Estimates from a network trained on simulations for known or invented materials (not calculations)

Be2TeSe [Pmn21], at 300 K
functional: ML-r²SCAN+rVV10
median speed of heat-carrying phonons: 2.6 km/s

orthorhombic strontium uranate, 300 K
functional: ML-r²SCAN
median speed of heat-carrying phonons: 2.2 km/s

Si$_{2}$TeO$_{7}$ [Pa$\bar{3}$, #205], 300 K
functional: ML-r²SCAN
median speed of heat-carrying phonons: 3.5 km/s

Pb$_{2}$CdSe$_{2}$Br$_{2}$ [C2/m, #12], 300 K
functional: ML-r²SCAN+rVV10
median speed of heat-carrying phonons: 1.2 km/s

Rb$_{2}$Tm$_{2}$Se$_{3}$S [R$\bar{3}$m, #166], 300 K
functional: ML-r²SCAN+rVV10
median speed of heat-carrying phonons: 1.8 km/s

yttrium gallium borate [P$\bar{1}$, #2], 300 K
functional: ML-r²SCAN
median speed of heat-carrying phonons: 3.5 km/s

Ag2Ga2Sb2O7 [P-3m1], at 300 K
functional: ML-r²SCAN
median speed of heat-carrying phonons: 2.0 km/s

MgMn$_{2}$Se$_{3}$ [P6$_{3}$/mcm, #193], 300 K
functional: ML-r²SCAN+rVV10
median speed of heat-carrying phonons: 2.3 km/s

Cd$_{7}$Ti$_{2}$Ta$_{4}$O$_{21}$ [R$\bar{3}$m, #166], 300 K
functional: ML-r²SCAN
median speed of heat-carrying phonons: 2.5 km/s

RbGaAs$_{2}$O$_{7}$ [P$\bar{1}$, #2], 300 K
functional: ML-r²SCAN
median speed of heat-carrying phonons: 2.1 km/s

Ca$_{4}$ZrP$_{4}$ [P$\bar{4}$3n, #218], 300 K
functional: ML-r²SCAN+rVV10
median speed of heat-carrying phonons: 2.9 km/s

Ag$_{6}$Fe$_{2}$SnS$_{8}$ [P$\bar{4}$m2, #115], 300 K
functional: ML-r²SCAN
median speed of heat-carrying phonons: 1.4 km/s

BaMg$_{2}$O$_{3}$ [Cc, #9], 300 K
functional: ML-r²SCAN
median speed of heat-carrying phonons: 2.9 km/s

PrSi$_{3}$N$_{5}$ [P2$_{1}$2$_{1}$2$_{1}$, #19], 300 K
functional: ML-r²SCAN
median speed of heat-carrying phonons: 3.9 km/s

KCaNbPbO$_{5}$ [P6$_{3}$, #173], 300 K
functional: ML-r²SCAN
median speed of heat-carrying phonons: 2.0 km/s

Rb$_{2}$NaInBi$_{2}$ [Ibam, #72], 300 K
functional: ML-r²SCAN+rVV10
median speed of heat-carrying phonons: 1.21 km/s

HfOTe [P4/nmm, #129], 300 K
functional: ML-r²SCAN+rVV10
median speed of heat-carrying phonons: 2.4 km/s

AgAlCr4S8 [F-43m], at 300 K
functional: ML-r²SCAN
median speed of heat-carrying phonons: 2.8 km/s

PdW$_{18}$S$_{35}$ [P$\bar{3}$1m, #162], 300 K
functional: ML-r²SCAN+rVV10
median speed of heat-carrying phonons: 2.5 km/s

K$_{2}$InGaSe$_{4}$ [P3m1, #156], 300 K
functional: ML-r²SCAN
median speed of heat-carrying phonons: 1.7 km/s

SnB4O7 [Cc], at 300 K
functional: ML-r²SCAN
median speed of heat-carrying phonons: 3.3 km/s

Lu$_{6}$MnSnO$_{16}$ [Pc, #7], 300 K
functional: ML-r²SCAN
median speed of heat-carrying phonons: 2.7 km/s

SmInS3 [Pna21], at 300 K
functional: ML-r²SCAN
median speed of heat-carrying phonons: 2.0 km/s

SrAuScSe$_{3}$ [Pc, #7], 300 K
functional: ML-r²SCAN
median speed of heat-carrying phonons: 1.6 km/s